Estimates, from a fitted model

compound | ML-estimated atomic volume Ω [Å³ per atom]
EuAgGe: 22.7
Pd2VZn: 14.19
RbFe13: 13.76
As3Ca7N3O10: 14.19
Ba3Sb: 44.6
AgBiCs2F6: 20.3
tetragonal BaCuPr2S5 (I4/mcm, no. 140): 23.6
K2S3Tb: 27.7
hexagonal BCoO3 (P63/mcm, no. 193): 8.22
Pd2SmYb3: 26.4
Zn3As2Ru2: 15.67
GeBrH10C2: 11.74
La3PbGa: 32.3
BaH10S3SbSe5: 18.50
As4Cs2H4O12Zn3: 15.89
BiFeZr: 19.91
Mo2Ta: 16.57
Fe25Se27Sr6: 20.5
Ag2B2Li2O5: 11.17
Ba4NaPb3S10Cl: 28.0
AlBi3CaO7: 14.69
YV2IO9: 13.88
Cs2Na5La7O14: 17.45
As8Mn3V7: 15.63
Tm2Al2.85Si2N0.15: 18.30
FeAg18I2O9: 17.00
Cl3NiO6Tl: 16.87
cubic Br6InP (Fm-3m, no. 225): 33.6
BrInSe: 30.2
CuErZn: 18.63
DyNaO12P4: 12.84
Ba3Be2Ge3H2O12: 13.15